At the ML-r2SCAN level, LiAl3S5 (space group Pbam) shows an electron effective mass along c of 0.64 m_e.

At the ML-r2SCAN+U level, K₂CaCu₃Ni₃F₂₁ (space group R3̄m, rhombohedral) shows an electron effective mass along c of 5.8 m_e.

At the ML-r2SCAN level, LiTlY₂S₄ (space group Cmcm, orthorhombic) shows an electron effective mass along c of 1.91 m_e.

According to ML-r2SCAN+U+rVV10, Hf₄H₉Li₂MoVO₉ (space group C2/m, monoclinic) has an electron effective mass along c of 4.9 m_e.

According to ML-r2SCAN, Ba2Cu2HfS5 (space group C2/m) has an electron effective mass along c of 0.92 m_e.

According to ML-r2SCAN, Sr₆Y₃Ta₂PN₁₂ (space group P2₁/c, monoclinic) has an electron effective mass along c of 0.79 m_e.

According to ML-r2SCAN+U, Ba₃MgMn₃TiO₁₂ (space group Pma2, orthorhombic) has an electron effective mass along c of 2.42 m_e.

According to ML-r2SCAN+rVV10, Ba₈Sb₅Cl (space group I4̄, tetragonal) has an electron effective mass along c of 0.50 m_e.

According to ML-r2SCAN, CuAlSnS₄ (space group Imma, orthorhombic) has an electron effective mass along c of 0.51 m_e.

According to ML-r2SCAN, Ca2InNb3O10 (space group I4/mcm) has an electron effective mass along c of 1.72 m_e.

According to ML-r2SCAN+U, Gd₄Mo₄S₁₁ (space group Pbam, orthorhombic) has an electron effective mass along c of 0.91 m_e.

At the ML-r2SCAN level, CaC₆O₁₃ (space group R3̄, rhombohedral) shows an electron effective mass along c of 3.9 m_e.

According to ML-r2SCAN+rVV10, TlLaGe₂Se₆ (space group P2₁/c, monoclinic) has an electron effective mass along c of 1.25 m_e.

At the ML-r2SCAN level, Sr₂MgTeO₆ (space group C2/m, monoclinic) shows an electron effective mass along c of 0.43 m_e.

According to ML-r2SCAN, RbAlS₂ (space group Cmcm, orthorhombic) has an electron effective mass along c of 0.31 m_e.

According to ML-r2SCAN+U, Mn5Si5Sn2O16 (space group P1) has an electron effective mass along c of 2.02 m_e.